Machine-learning estimates, not calculations

## Pm-3m ZrIr3(100) on P43212 ZnP2(001)
estimated r2SCAN+rVV10 results
remark: this method failed a lab check: work of separation
work of separation per unit area: 3.27 J m⁻²

## rhombohedral CsGeI3(11-20) with a tetragonal GeO2(100) overlayer
estimated r2SCAN+rVV10 results
work of separation per unit area: 0.3 J m⁻²

## I4/m Nb5Te4(100) on Pnma MoGe2(101)
estimated r2SCAN+rVV10 results
work of separation per unit area: 0.93 J m⁻²

## Im-3m Ta(100) on P42/nmc ZrO2(100)
estimated r2SCAN+rVV10 results
remark: this method failed a lab check: work of separation
work of separation per unit area: 2.38 J m⁻²

## hexagonal NbN(10-11) with a cubic ZrIr3(100) overlayer
estimated r2SCAN+rVV10 results
work of separation per unit area: 4.81 J m⁻²

## hexagonal Pt2B(0001) with an orthorhombic Ni2Si(001) overlayer
estimated r2SCAN+rVV10 results
work of separation per unit area: 4 J m⁻²

## P42/ncm AuI(001) on Fm-3m ScN(100)
estimated r2SCAN+rVV10 results
work of separation per unit area: 0.4 J m⁻²

## cubic Rb2O(111) with a hexagonal TiB2(10-11) overlayer
estimated r2SCAN+rVV10 results
remark: this method failed a lab check: work of separation
work of separation per unit area: 0.6 J m⁻²

## Fm-3m PbS(110) on Pm-3m BaSnO3(100)
estimated r2SCAN+rVV10 results
work of separation per unit area: 1.11 J m⁻²

## orthorhombic Cr3C(010) with a hexagonal Be(10-10) overlayer
estimated r2SCAN+rVV10 results
work of separation per unit area: 5.23 J m⁻²

## I-42d AgAlS2(101) on Pmn21 Cu2MgSiSe4(010)
estimated r2SCAN+rVV10 results
work of separation per unit area: 0.36 J m⁻²

## orthorhombic Sr2Nb2O7(010) with a tetragonal FeNi(100) overlayer
estimated r2SCAN+rVV10 results
remark: this method failed a lab check: work of separation
work of separation per unit area: 1.34 J m⁻²

## Pnnm PtGe2(110) on Amm2 BaTiO3(100)
estimated r2SCAN+rVV10 results
remark: this method failed a lab check: work of separation
work of separation per unit area: 0.92 J m⁻²

## cubic Na3OCl(110) with a hexagonal BN(0001) overlayer
estimated r2SCAN+rVV10 results
work of separation per unit area: 0.23 J m⁻²

## cubic HfMo2(110) with a hexagonal Hf(10-10) overlayer
estimated r2SCAN+rVV10 results
work of separation per unit area: 4.48 J m⁻²

## rhombohedral Ba3As2O8(01-12) with an orthorhombic YGe3(010) overlayer
estimated r2SCAN+rVV10 results
remark: this method failed a lab check: work of separation
work of separation per unit area: 1.08 J m⁻²

## cubic Ta(100) with a cubic Li(100) overlayer
estimated r2SCAN+rVV10 results
work of separation per unit area: 1.84 J m⁻²

## monoclinic ZnAs2(100) with a tetragonal Cu2ZnSnS4(001) overlayer
estimated r2SCAN+rVV10 results
work of separation per unit area: 0.9 J m⁻²

## rhombohedral Sr2NI(10-14) with an orthorhombic V2MoO8(010) overlayer
estimated r2SCAN+rVV10 results
work of separation per unit area: 1.96 J m⁻²

## orthorhombic GeAsSe(001) with a tetragonal Ta2Se(001) overlayer
estimated r2SCAN+rVV10 results
remark: this method failed a lab check: work of separation
work of separation per unit area: 0.35 J m⁻²

## Hf(0001)/ZrSi(210)
estimated r2SCAN+rVV10 results
remark: this method has passed no lab check, and failed one on pairs that react
interface separation energy: 3.7 J m⁻²

## I4/mmm Pa(110) on C2/m NbAs2(20-1)
estimated r2SCAN+rVV10 results
work of separation per unit area: 3.25 J m⁻²

## orthorhombic HfSi(001) with a rhombohedral PtCoO2(0001) overlayer
estimated r2SCAN+rVV10 results
work of separation per unit area: 5.4 J m⁻²

## R-3m Pt2Te3(0001) on Cmcm YSi(001)
estimated r2SCAN+rVV10 results
work of separation per unit area: 0.98 J m⁻²